Surrogate-model predictions for possibly hypothetical materials

[ML-r2SCAN] V4P3 (Cmcm): plasma frequency = 1.91 eV
[ML-r2SCAN] monoclinic Ba3InSr (No. 12): plasma frequency = 1.32 eV
[ML-r2SCAN] Ta2W2C3 (Pmc21): plasma frequency = 3.30 eV
[ML-r2SCAN] cubic AlNi2 (No. 227): plasma frequency = 4.33 eV